| Compound | Space group | Method | Result |
|---|---|---|---|
| AgAlO2 | R-3m | ML-DFT (r2SCAN) | mean linear CTE at 300 K 7.3 ppm/°C |
| Sm2Ga3Ge | R-3 | ML-r²SCAN, quasi-harmonic to first order | r²SCAN orientation-averaged coefficient of linear thermal expansion at 300 K 13.0 ppm/°C |
| K2EuIO6 | Fm-3m | ML-r²SCAN, quasi-harmonic to first order | r²SCAN orientation-averaged coefficient of linear thermal expansion at 300 K 10.9 ppm/°C |
| V2OF5 | P1 | ML-r²SCAN, quasi-harmonic to first order | r²SCAN orientation-averaged coefficient of linear thermal expansion at 300 K 17.5 ppm/°C |
| Mg2AlGe | P2_1/m | ML-DFT (r2SCAN) | mean linear CTE at 300 K 18.4 ppm/°C |
| LiBaMnH6 | P-6m2 | ML-r²SCAN, quasi-harmonic to first order | r²SCAN orientation-averaged coefficient of linear thermal expansion at 300 K 23.6 ppm/°C |
| V4Cr5 | I4/mmm | ML-DFT (r2SCAN) | mean linear CTE at 300 K 10.2 ppm/°C |
| KAlGa2Te5 | I4/mmm | ML-r²SCAN+rVV10, quasi-harmonic to first order | r²SCAN orientation-averaged coefficient of linear thermal expansion at 300 K 21.7 ppm/°C |
| LaZr4N4 | I4/m | ML-r²SCAN, quasi-harmonic to first order | r²SCAN orientation-averaged coefficient of linear thermal expansion at 300 K 6.6 ppm/°C |
| Y3Mg13Sb2Pd3 | P4/nmm | ML-r²SCAN, quasi-harmonic to first order | r²SCAN orientation-averaged coefficient of linear thermal expansion at 300 K 15.8 ppm/°C |
| PdZn7 | P-6m2 | ML-DFT (r2SCAN) | mean linear CTE at 300 K 20.7 ppm/°C |
| HfTi4As3 | Pnma | ML-r²SCAN, quasi-harmonic to first order | r²SCAN orientation-averaged coefficient of linear thermal expansion at 300 K 9.8 ppm/°C |
| In4Sb3P | P-43m | ML-r²SCAN+rVV10 | mean linear CTE at 300 K 5.3 ppm/°C |
| Zr20Ir9Pd3 | Cmcm | ML-DFT (r2SCAN) | mean linear CTE at 300 K 7.6 ppm/°C |
| Ni3Hg2B2 | Cmmm | ML-r²SCAN, quasi-harmonic to first order | r²SCAN orientation-averaged coefficient of linear thermal expansion at 300 K 15.7 ppm/°C |
| cadmium tellurite | Pbca | ML-DFT (r2SCAN) | mean linear CTE at 300 K 11.2 ppm/°C |
| Pt5B3 | I4/mcm | ML-DFT (r2SCAN) | mean linear CTE at 300 K 9.5 ppm/°C |
| Al18O21N4 | R32 | ML-r²SCAN, quasi-harmonic to first order | r²SCAN orientation-averaged coefficient of linear thermal expansion at 300 K 4.7 ppm/°C |
| Sr10(AsO4)6S | P-3 | ML-DFT (r2SCAN) | mean linear CTE at 300 K 12.4 ppm/°C |
| Nb14Ge3B2 | Cmcm | ML-DFT (r2SCAN) | mean linear CTE at 300 K 6.6 ppm/°C |
| MoTe | P6_3/mmc | ML-DFT (r2SCAN) | mean linear CTE at 300 K 12.2 ppm/°C |
| SrCdHf2O6 | P4/mnc | ML-DFT (r2SCAN) | mean linear CTE at 300 K 7.1 ppm/°C |
| Y6ZnSi2 | Immm | ML-r²SCAN, quasi-harmonic to first order | r²SCAN orientation-averaged coefficient of linear thermal expansion at 300 K 10.5 ppm/°C |
| TaMo2N3 | P-6m2 | ML-r²SCAN, quasi-harmonic to first order | r²SCAN orientation-averaged coefficient of linear thermal expansion at 300 K 5.3 ppm/°C |